Surrogate-model predictions

Crystal, Method, Remark, Work of separation [J/m²]
Ni(111)/corundum-type In2O3(11−20) stack, ML-r²SCAN+rVV10, this method failed a lab check: a work of adhesion's change between two substrates, 1.8
CuAl2(110)/hexagonal C(0001) interface, ML-r²SCAN+rVV10, -, 0.4
ErSb(100)/Pd2B(010) interface, ML-r²SCAN+rVV10, -, 1.89
Li(110) on B-ended ZrB2(0001) (aluminium diboride structure), ML-r²SCAN+rVV10, "this method has passed no lab check, and failed one on pairs that react", 4.38
P21/m Ta2Se3(10-1) on Fm-3m CaO(100), ML-r²SCAN+rVV10, this method failed a lab check: work of separation, 0.5
ZnO2H2(001)/AgTaF6(001) interface, ML-r²SCAN+rVV10, -, 0.7
Im-3m W(110) on R-3m Pt3Te4(0001), ML-r²SCAN+rVV10, -, 2.12
Fe(110)/OsO2(101) stack, ML-r²SCAN+rVV10, "this method has passed no lab check, and failed one on pairs that react", 3.88
Sn(110)/TaIr3(111) interface, ML-r²SCAN+rVV10, -, 2.97
AlAs(111)A/NaTmS2(0001) interface, ML-r²SCAN+rVV10, -, 0.78
Re(0001)/SnO2-terminated BaSnO3(001) stack, ML-r²SCAN+rVV10, this method failed a lab check: a work of adhesion's change between two substrates, 2.29
LuPd(110)/Cu3Au(110) interface, ML-r²SCAN+rVV10, -, 3